Formula  Method  Interface energy [J/m²]
NiB on InP(001)  ML-r2SCAN  0.85
LaSe/AlGaN2(0001) metal-semiconductor junction  ML-r2SCAN  1.22
MgEr/SiGe(001) metal-semiconductor junction  ML-r2SCAN  -1.16
Er3Si5 on AlAs(001)  ML-r2SCAN  0.15
ScGa3/Ga2AsP(001) metal-semiconductor junction  ML-r2SCAN  0.39
HfNi2Si2 on Si(111)  ML-r2SCAN  1.06
VRh3/Ga2AsSb(001) metal-semiconductor junction  ML-r2SCAN  0.36
AuGa2 on Ge(110)  ML-r2SCAN  0.67
Ga/InAlP2(001) metal-semiconductor junction  ML-r2SCAN  0.32
V3Ir on Ga2AsP(110)  ML-r2SCAN  1.17
LaSi/AlGaN2(000-1) metal-semiconductor junction  ML-r2SCAN  0.54
Y/3C-SiC(110) metal-semiconductor junction  ML-r2SCAN  0.76
PdCu3/Cd2SeTe(001) metal-semiconductor junction  ML-r2SCAN  0.78
HfNi2Si2 on Ge(111)  ML-r2SCAN  1.07
HfSi2/Ge(111) metal-semiconductor junction  ML-r2SCAN  0.72
VPd2/AlN(0001) metal-semiconductor junction  ML-r2SCAN  2.06